Estimates from a network trained on simulations for materials that may not exist (not simulated directly).

## intermetallic HfRuIr₂Ga₂ (space group P3̄m1, #164), diffusion of interstitial Ru, path: the easiest
ML-r²SCAN on a learned potential's paths results
migration barrier: 0.84 eV

## La₂Ce₂H (lanthanum cerium hydride) (space group P4/mmm, #123), pair of La_Ce and Ce_La antisite defects, charge: 0
ML-r²SCAN+rVV10 results
energy to exchange two nearby atoms: 0.12 eV

## OsZr on amorphous Al2O3
ML-r2SCAN results
remark: a learned potential made the glass
unrelaxed work of separation: 3.02 J/m²

## Ca₂Mg₂As₂O (space group I4̄, #82)
ML-GW (G₀W₀@r²SCAN) results
predicted band gap: 2.79 eV

## amorphous TeO₂-TiO₂ (36 mol% TiO₂, balance TeO₂)
ML-r²SCAN+rVV10 results
remark: a learned potential made the glass
density: 5.01 g/cm³

## Lu₃Ir gate electrode on amorphous Al₂O₃
ML-r2SCAN results
remark: a learned potential made the glass
unrelaxed work of separation: 3.34 J/m²

## Sr₉SeS₂O₁₈ (space group P2₁/c, #14)
ML-HSE06 results
predicted band gap: 4.66 eV

## intermetallic FeIrPd₂ (space group I4/mmm, #139), pair of Fe_Pd and Pd_Fe antisite defects, charge: 0
ML-r2SCAN results
energy to exchange two nearby atoms: 0.20 eV

## Cu2Ni2AsO6 (space group C2/m), (010) surface
ML-r2SCAN results
surface energy: 0.89 J/m2

## Ni₅Ga₃ in contact with diamond(110)
ML-r²SCAN with HSE06 band edges results
remark: this method failed a lab check
electron barrier: 4.24 eV

## ilmenite-type KSbO₃(0001) surface
ML-r²SCAN+rVV10 results
ionization potential: 4.14 eV

## InP₃ in contact with AlN(0001)
ML-r2SCAN results
interface energy: 1.98 J/m²

## Gd₃AlHg₃Te₂S₇ (space group I4̄m2, #119)
ML-r²SCAN+rVV10 results
shear modulus: 21.8 GPa

## KLi₃PbO₄ (potassium lithium lead oxide) (space group P1̄, #2), (114) facet, from the bulk band edges
ML-HSE06 results
ionization potential: 6.14 eV

## Tl(0001)/Sr-ended SrHfO₃(010)
ML-r²SCAN+rVV10 with HSE06 band edges results
electron barrier: 2.68 eV

## film of amorphous Ga₀.₅Hf₀.₅O₁.₂₇N₀.₃₂ on GaN
ML-r²SCAN with hybrid band edges results
remark: a learned potential made the glass; this method failed a lab check
electron barrier: 1.08 eV

## intermetallic IrPd₇ (space group Fm3̄m, #225)
ML-r2SCAN results
formation energy: 0.07 eV/atom

## Li₄LaP₂ (lithium lanthanum phosphide) (space group R3̄m, #166), (112̄3) facet
ML-r2SCAN results
work function: 2.55 eV

## Pt(Ba) alloy at 750 K
ML-r2SCAN results
free energy of segregation to grain boundaries: -1.93 eV

## amorphous Se₄₂Te₃₁Ge₂₃Sb₄
ML-r2SCAN results
remark: a learned potential made the glass
static dielectric constant: 14.8

## LaAlB₄ (lanthanum aluminum boride) (space group Cmmm, #65)
ML-PBEsol results
resistivity at 300 K: 14.7 μΩ cm

## monolayer ZrSe2 on Bi(0001)
ML-r²SCAN+rVV10 with HSE06 band edges results
remark: this method failed a lab check
electron barrier: 0.20 eV

## Pd(110)–monolayer HfSe₂ interface
ML-r²SCAN+rVV10 results
unrelaxed work of separation: 1.41 J/m²

## Li₄Zn₃S₅ (lithium zinc sulfide) (space group I4̄m2, #119), interstitial H (Hᵢ)
ML-HSE06 results
remark: further charges may be stable
transition level above valence band (+1/0): 2.19 eV

## intermetallic LaRh(111) surface (space group Pmma, #51)
ML-r2SCAN results
surface energy: 0.99 J/m2

## largely disordered IrLu gate electrode on amorphous ZrO₂, with 2 interfacial O atoms per nm²
ML-r2SCAN results
remark: a learned potential made the glass; this method failed a lab check
effective work function: 3.54 eV

## HfSn₂S₆ (hafnium tin sulfide) (space group P4₂/mnm, #136), (110) facet
ML-r2SCAN results
ionization potential: 6.63 eV

## Nb₂GaC(0001) grown on SrAu₂O₄(100)
ML-r²SCAN+rVV10 results
remark: this method failed a lab check
work of separation: 6.03 J/m²

## Ba₃Sn₂O₇ (barium tin oxide) (space group Cmcm, #63), pair of Sn_Ba and Ba_Sn antisite defects, charge: 0
ML-r2SCAN results
energy to exchange two nearby atoms: 4.52 eV

## GaTi₃N₄ (gallium titanium nitride) (space group P6̄m2, #187), neutral vacancy on the N sublattice (VN), N-rich
ML-r2SCAN results
formation energy: 1.69 eV

## Al3Cu2Ru7Pt3 (space group P-6m2)
ML-r2SCAN results
predicted band gap: 0.00 eV

## Cu₂WTe₄ (copper tungsten telluride) (space group Pban, #50)
ML-r2SCAN results
static dielectric constant: 11.0